Surrogate-model predictions

{"compound": "film of fcc Cu(100) on rhombohedral CsICl2(11-20)", "method": "estimated r²SCAN+rVV10", "remark": "this method failed a lab check: work of separation", "work of separation [J/m²]": 1.4}